Predictions of a model fitted to DFT for real and hypothetical materials

ML-r²SCAN run on Ga3CuZr3 (Cmcm) finished: Drude plasma frequency = 3.1 eV
ML-r2SCAN, from the Fermi surface run on Co3Zn4 (P63/m) finished: mean intraband plasma frequency = 4.9 eV
ML-r²SCAN run on PtIr2Cu3La6 (Pmc21) finished: Drude plasma frequency = 2.6 eV
ML-r²SCAN run on PdMnBaAs2 (I-4m2) finished: Drude plasma frequency = 2.9 eV
ML-r²SCAN run on Pd2V (I4/mmm) finished: Drude plasma frequency = 3.9 eV
ML-r²SCAN run on Ta2WSn (P4/nmm) finished: Drude plasma frequency = 3.6 eV
ML-r²SCAN run on Al2GaLa2 (C2/m) finished: Drude plasma frequency = 2.2 eV
ML-r²SCAN run on Co3Ni4Nb (R-3m) finished: Drude plasma frequency = 3.0 eV
ML-r²SCAN run on La2Au4Pt5 (Fmmm) finished: Drude plasma frequency = 3.3 eV
ML-r2SCAN+rVV10 run on Bi2SbSe4 (C2/m) finished: Drude plasma frequency = 2.7 eV
ML-r2SCAN+U run on VTaAm2O6 (Pm) finished: Drude plasma frequency = 0.4 eV
ML-r²SCAN run on NiTi8Si2 (C2/m) finished: Drude plasma frequency = 1.7 eV
ML-r²SCAN run on AlZn3La2 (Fmmm) finished: Drude plasma frequency = 3.1 eV
ML-r2SCAN, from the Fermi surface run on Ga7Al3Ca7Ba21 (Pm-3m) finished: mean intraband plasma frequency = 1.1 eV
ML-r²SCAN run on Ga3AuMg3 (C2/m) finished: Drude plasma frequency = 5.4 eV
ML-r²SCAN run on Ga5Ni6Ce3 (Immm) finished: Drude plasma frequency = 2.3 eV